Task: estimate the ML-DFT (r2SCAN) result for the In_Y + Y_In antisite pair in monoclinic YZn$_4$In$_4$ (space group C2) (charge: 0).
Answer: formation energy of a pair of neighbouring anti-site defects 1.03 eV